Surrogate-model predictions

When a complex of a Ni interstitial defect and vanadium replacing Si in 4H-carborundum is calculated with estimated HSE06, the binding energy Eb (vanadium_Si (q = 0) + Ni_i (q = +1) -> (vanadium_Si–Ni_i) (q = +1), positive if bound) is 0.92 eV.
We ran ML-predicted HSE06 on a N–Pt defect pair (N_i–Pt_Si) in diamond cubic elemental silicon [Fd-3m] and found that its binding energy Eb (Pt_Si (q = 0) + N_i (q = 0) -> (Pt_Si–N_i) (q = 0), positive if bound) is 1.47 eV.